Machine-learning estimates, not calculations

Within estimated r2SCAN+rVV10, cubic Ba3SnO(110) covered by L12 ScRh3(110) is found to have a work of separation (WoS) of 1.79 J/m2.

Within estimated r2SCAN+rVV10, tetragonal TiAlN2(001) [rock salt (100)] covered by tetragonal Ta2B(211) is found to have a work of separation (WoS) of 2.89 J/m2.

tetragonal AgLaOS(102) covered by cubic NaCl(100) was studied in estimated r2SCAN+rVV10, where its work of separation (WoS) equals 0.69 J/m2.

P-421c Pd4Se(110) on P-6m2 MoC(11-20) was studied in estimated r2SCAN+rVV10, where its work of separation (WoS) equals 3.9 J/m2.

P63/mmc Ti2AlN(0001) on R-3m MoB2(10-14) was studied in estimated r2SCAN+rVV10, where its work of separation (WoS) equals 5.04 J/m2.

Within estimated r2SCAN+rVV10, I-42d CdSiAs2(110) on F-43m BeTe(110) is found to have a work of separation (WoS) of 1.21 J/m2.

cubic CsPbF3(110) covered by delafossite PtCoO2(01-12) was studied in estimated r2SCAN+rVV10 (remark: this method failed a lab check: work of separation), where its work of separation (WoS) equals 0.75 J/m2.

Within estimated r2SCAN+rVV10, Fm-3m Ag(100) on F-43m ScPdSb(110) (remark: this method failed a lab check: work of separation) is found to have a work of separation (WoS) of 1.84 J/m2.

P63/mmc Tm(0001) on Pmmn Ag3Sn(001) was studied in estimated r2SCAN+rVV10, where its work of separation (WoS) equals 2.71 J/m2.

Within estimated r2SCAN+rVV10, trigonal BaMg2Sb2(0001) covered by rhombohedral RbErS2(0001) is found to have a work of separation (WoS) of 0.21 J/m2.

hcp Er(0001) covered by rutile IrO2(101) was studied in estimated r2SCAN+rVV10, where its work of separation (WoS) equals 5.79 J/m2.

Within estimated r2SCAN+rVV10, Pn-3m Cu2O(110) on Pnma BeAl2O4(010) is found to have a work of separation (WoS) of 1.36 J/m2.

Within estimated r2SCAN+rVV10, hexagonal Hf2S(10-12) covered by α-V2C(111) is found to have a work of separation (WoS) of 3.98 J/m2.

Within estimated r2SCAN+rVV10, rock-salt MgO(100) covered by tetragonal ZrH2(101) (remark: this method failed a lab check: work of separation) is found to have a work of separation (WoS) of 0.98 J/m2.

Within estimated r2SCAN+rVV10, P21/c Ca3WO6(010) on P-4m2 CdZnTe2(100) [zincblende (110)] is found to have a work of separation (WoS) of 0.52 J/m2.

cubic Xe(111) covered by CsCl-type TmTl(100) was studied in estimated r2SCAN+rVV10 (remark: this method failed a lab check: work of separation), where its work of separation (WoS) equals 0.51 J/m2.